# Surrogate-model predictions for known or invented materials (not simulated directly)

[ML-DFT (r2SCAN)] LiBrF4 (I-4), (121) surface: ionization potential = 8.23 eV
[ML-DFT (r2SCAN)] ZrCl2(10-10) slab (P63mc): ionization potential = 4.00 eV
[ML-r2SCAN+rVV10] AlN (P42/mnm), (100) surface: ionization potential = 5.76 eV
[ML-DFT (r2SCAN)] CdZn(NH2)Br3 (Pmn21), (100) surface: ionization potential = 6.87 eV
[ML-r2SCAN+rVV10] TiSe10O21 (Pm-3m), (211) surface: ionization potential = 6.82 eV
[ML-DFT (r2SCAN)] palmierite-type Ba3V2O8(10-11) slab: ionization potential = 4.73 eV
[ML-DFT (r2SCAN)] BaTiN2(0 0 1) slab (P4/nmm): ionization potential = 1.82 eV
[ML-r2SCAN+U] GeSb2O5 (Cmc21), (010) surface: ionization potential = 6.25 eV
[ML-DFT (r2SCAN)] RbVMoO4(1 1 -1) slab (P-1): ionization potential = 2.64 eV
[ML-r2SCAN+rVV10] RuTeSe(1 0 0) slab (P213): ionization potential = 5.06 eV
[ML-DFT (r2SCAN)] Ba2SrB6O12(0001) slab (R-3): ionization potential = 5.35 eV
[ML-DFT (r2SCAN)] Co17V6O32(11-20) slab (R-3m): ionization potential = 4.95 eV